Estimates for ideal, clean interfaces

With ML-predicted r2SCAN+rVV10, we obtain for Fm-3m ZrC(100) on P63/mmc MoS2(0001) (remark: this method failed a lab check: work of separation) a W_sep of 0.58 J/m^2.
With ML-predicted r2SCAN+rVV10, we obtain for a cubic ZrRu(100)/trigonal Rb2PtC2(10-10) junction (remark: this method failed a lab check: work of separation) a W_sep of 0.59 J/m^2.
Calculations on a Hf(0001)/NaCl(001) stack with ML-predicted r2SCAN+rVV10 (remark: this method failed a lab check: a work of adhesion's change between two substrates) yield a W_sep of 0.54 J/m^2.
With ML-predicted r2SCAN+rVV10, we obtain for a tetragonal Zr2Si(101)/hexagonal LaZn5(10-10) junction a W_sep of 2.93 J/m^2.
Calculations on a cubic K2PdCl6(111)/cubic Xe(111) junction with ML-predicted r2SCAN+rVV10 yield a W_sep of 0.12 J/m^2.
With ML-predicted r2SCAN+rVV10, we obtain for I4/mmm NbGa3(001) on I4/mmm TiGa3(112) a W_sep of 2.91 J/m^2.
With ML-predicted r2SCAN+rVV10, we obtain for a tetragonal CsAgO(110)/orthorhombic AgCuS(010) junction a W_sep of 0.41 J/m^2.
Calculations on a cubic Na(110)/tetragonal ZnSnAs2(110) junction with ML-predicted r2SCAN+rVV10 (remark: this method failed a lab check: work of separation) yield a W_sep of 1.31 J/m^2.
With ML-predicted r2SCAN+rVV10, we obtain for a hexagonal NiSb(10-11)/cubic Rh2P(100) junction a W_sep of 3.73 J/m^2.
Calculations on a tetragonal NbTe4(100)/monoclinic Nb6C5(11-1) junction with ML-predicted r2SCAN+rVV10 yield a W_sep of 2 J/m^2.
With ML-predicted r2SCAN+rVV10, we obtain for a cubic CdTe(111)A/rhombohedral MoS2(0001) junction a W_sep of 0.29 J/m^2.
Calculations on a Hf(0001)/Al2SiO5(001) stack with ML-predicted r2SCAN+rVV10 (remark: this method failed a lab check: a work of adhesion's change between two substrates) yield a W_sep of 2.04 J/m^2.
Calculations on a cubic Ca3PN(110)/cubic Rb2PtCl6(110) junction with ML-predicted r2SCAN+rVV10 yield a W_sep of 1.11 J/m^2.
Calculations on a tetragonal NbRu(101)/rhombohedral NdAlO3(10-14) junction with ML-predicted r2SCAN+rVV10 (remark: this method failed a lab check: work of separation) yield a W_sep of 2.54 J/m^2.
Calculations on an orthorhombic Y4C5(100)/cubic LuPd(100) junction with ML-predicted r2SCAN+rVV10 yield a W_sep of 1.94 J/m^2.
With ML-predicted r2SCAN+rVV10, we obtain for P63/mmc PdTe(0001) on Im-3m Ta(110) a W_sep of 3.61 J/m^2.
With ML-predicted r2SCAN+rVV10, we obtain for Fm-3m GeTe(100) on Pbam PbZrO3(001) a W_sep of 0.78 J/m^2.
Calculations on Pnma MoGe2(001) on Fm-3m Pb(100) with ML-predicted r2SCAN+rVV10 yield a W_sep of 1.9 J/m^2.
Calculations on a hexagonal YCu5(10-10)/tetragonal SmSF(001) junction with ML-predicted r2SCAN+rVV10 (remark: this method failed a lab check: work of separation) yield a W_sep of 1.77 J/m^2.
With ML-predicted r2SCAN+rVV10, we obtain for a hexagonal Ti(0001)/cubic SrHg(110) junction a W_sep of 2.17 J/m^2.
With ML-predicted r2SCAN+rVV10, we obtain for I4/mmm In(101) on Ia-3 Lu2O3(110) (remark: this method failed a lab check: work of separation) a W_sep of 0.88 J/m^2.
With ML-predicted r2SCAN+rVV10, we obtain for a cubic NdCd(110)/hexagonal YCuO2(10-10) junction (remark: this method failed a lab check: work of separation) a W_sep of 1.38 J/m^2.
Calculations on a hexagonal NbN(10-11)/rhombohedral KLuS2(10-14) junction with ML-predicted r2SCAN+rVV10 (remark: this method failed a lab check: work of separation) yield a W_sep of 1.82 J/m^2.
Calculations on P63/mmc Hf(0001) on R3c LiNbO3(11-20) with ML-predicted r2SCAN+rVV10 (remark: this method failed a lab check: work of separation) yield a W_sep of 3.07 J/m^2.